Approximate values from a learned model for possibly hypothetical materials.

[ML-r2SCAN with HSE06 band edges] cubic hafnium pyrovanadate (Pa-3), point defect Mn_Hf (remark: further charges may be stable): transition level above valence band (+1/0) = 0.89 eV
[ML-r2SCAN with HSE06 band edges] tetragonal zinc antimonate (P42/mnm), point defect H_i (remark: further charges may be stable): transition level above valence band (+1/0) = 2.73 eV
[ML-r2SCAN+rVV10 with HSE06 band edges] CH7NO (Pbca), La on H's site (remark: further charges may be stable): transition level above valence band (+1/0) = 4.30 eV
[ML-HSE] rhombohedral RhSc3S6 (R3), point defect Rh_i (remark: further charges may be stable): transition level above valence band (+1/0) = 1.48 eV
[ML-r2SCAN+rVV10 with HSE06 band edges] monoclinic ScAgBaSe3 (P21/m), point defect La_Ba (remark: further charges may be stable): transition level above valence band (+1/0) = 1.40 eV
[ML-r2SCAN with HSE06 band edges] monoclinic HfCu2Te3 (C2/m), point defect Gd_Cu (remark: further charges may be stable; 4f levels left out): transition level above valence band (+1/0) = 0.43 eV
[ML-r2SCAN with HSE06 band edges] rhombohedral RbZn2BO3Br2 (R32), point defect V_Br (remark: further charges may be stable): transition level above valence band (+1/0) = 3.76 eV
[ML-r2SCAN with HSE06 band edges] tetragonal potassium uranate (I4/mmm), point defect F_O (remark: further charges may be stable): transition level above valence band (+1/0) = 2.39 eV
[ML-r2SCAN with HSE06 band edges] orthorhombic Bi2Ba2O7 (Imma), point defect F_O (remark: further charges may be stable): transition level above valence band (+1/0) = 1.36 eV
[ML-r2SCAN with HSE06 band edges] monoclinic HfMg2O4 (C2/m), point defect Al_Mg (remark: further charges may be stable): transition level above valence band (+1/0) = 4.99 eV
[ML-HSE] monoclinic MnTi3Hf4LiO14 (C2/c), point defect V_O (remark: further charges may be stable): transition level above valence band (+1/0) = 1.28 eV
[ML-r2SCAN+rVV10 with HSE06 band edges] trigonal Cd2BaSe3 (P-3m1), point defect Ba_i (remark: further charges may be stable): transition level above valence band (+1/0) = 1.58 eV
[ML-r2SCAN with HSE06 band edges] Bi2(SeO3)3 (P21/c), Cl on O's site (remark: further charges may be stable): transition level above valence band (+1/0) = 2.41 eV
[ML-HSE] rhombohedral tungsten disulfide (R3m), point defect F_S (remark: further charges may be stable): transition level above valence band (+1/0) = 0.77 eV
[ML-r2SCAN with HSE06 band edges] monoclinic silica (Cc), point defect N_O (remark: further charges may be stable): transition level above valence band (+1/0) = 1.24 eV
[ML-HSE] hexagonal molybdenum disilicide (P6222), point defect Sb_Si (remark: further charges may be stable): transition level above valence band (+1/0) = 0.49 eV